Estimated by a model fitted to DFT

ML-predicted r²SCAN+rVV10 predicts that Fm-3m Tl2PtCl6(110) on Pnma La2TiO5(100) has a work of separation of 0.55 J/m².

ML-predicted r²SCAN+rVV10 predicts that MoN(10−11) covered by K(110) (remark: this method has passed no lab check, and failed one on pairs that react) has a work of separation of 1.09 J/m².

ML-predicted r²SCAN+rVV10 predicts that the TaNi3(001) (Pmmn)/CoSn(10-10) (P6/mmm) interface has a work of separation of 4.18 J/m².

ML-predicted r²SCAN+rVV10 predicts that Im-3m Li(110) on Pm-3m ZrRu(100) has a work of separation of 2.56 J/m².

ML-predicted r²SCAN+rVV10 gives the Rb2PtCl6(110) (Fm-3m)/Na2Se(110) (Fm-3m) interface a work of separation of 0.33 J/m².

ML-predicted r²SCAN+rVV10 predicts that the CrB4(100) (Pnnm)/HfIr3(100) (Pm-3m) interface has a work of separation of 6.4 J/m².

ML-predicted r²SCAN+rVV10 predicts that the ThRh3(110) (Pm-3m)/BN(110) (F-43m) interface (remark: this method failed a lab check: work of separation) has a work of separation of 2.27 J/m².

ML-predicted r²SCAN+rVV10 predicts that Fm-3m Rh2P(110) on Cmcm La3TaO7(001) (remark: this method failed a lab check: work of separation) has a work of separation of 1.46 J/m².

ML-predicted r²SCAN+rVV10 gives the TaMoN(001) (P4/nmm)/CaTe(100) (Fm-3m) interface (remark: this method failed a lab check: work of separation) a work of separation of 0.82 J/m².

ML-predicted r²SCAN+rVV10 predicts that the TlSbTe2(0001) (R-3m)/Si3N4(10-10) (P6_3/m) interface has a work of separation of 0.56 J/m².

ML-predicted r²SCAN+rVV10 predicts that P63/mmc CrSb(10-10) on Pm-3m FeRh(100) has a work of separation of 2.82 J/m².

ML-predicted r²SCAN+rVV10 gives the Pd(100) (Fm-3m)/CdTe(110) (F-43m) interface (remark: this method failed a lab check: work of separation) a work of separation of 1.92 J/m².

ML-predicted r²SCAN+rVV10 predicts that the Al(111) (Fm-3m)/Sr3V2O8(0001) (R-3m) interface (remark: this method failed a lab check: work of separation) has a work of separation of 0.74 J/m².

ML-predicted r²SCAN+rVV10 predicts that the CeO2(110) (Fm-3m)/BiOI(001) (P4/nmm) interface has a work of separation of 0.32 J/m².

ML-predicted r²SCAN+rVV10 gives the NiSb2(010) (Pnnm)/ScGe2(010) (Cmcm) interface a work of separation of 1.76 J/m².

ML-predicted r²SCAN+rVV10 gives the SrPd5(10-10) (P6/mmm)/Sb2Te(0001) (P-3m1) interface a work of separation of 2.45 J/m².

ML-predicted r²SCAN+rVV10 predicts that F-43m BeTe(110) on Fm-3m NiO(100) has a work of separation of 0.57 J/m².

ML-predicted r²SCAN+rVV10 gives the MgAu(110) (Pm-3m)/TbVO4(100) (I4_1/amd) interface (remark: this method failed a lab check: work of separation) a work of separation of 0.98 J/m².

ML-predicted r²SCAN+rVV10 gives Fm-3m ScSb(100) on Pm-3m SmRh(111) a work of separation of 2.09 J/m².

ML-predicted r²SCAN+rVV10 gives the TiB2(0001) (P6/mmm)/Ir4Si5(001) (P2_1/m) interface a work of separation of 5.08 J/m².

ML-predicted r²SCAN+rVV10 gives Pnma NiGe(101) on I4/mmm Y2BiO2(103) a work of separation of 1.55 J/m².

ML-predicted r²SCAN+rVV10 gives the ZrO2(001) (P4_2/nmc)/PtS(110) (P4_2/mmc) interface a work of separation of 1.05 J/m².

ML-predicted r²SCAN+rVV10 gives the InGaSb2(100) (P-4m2) [zincblende (110)]/NaCl(110) (Fm-3m) interface a work of separation of 0.23 J/m².

ML-predicted r²SCAN+rVV10 predicts that the GeS(100) (Pnma)/RbTbSe2(10-14) (R-3m) interface has a work of separation of 0.45 J/m².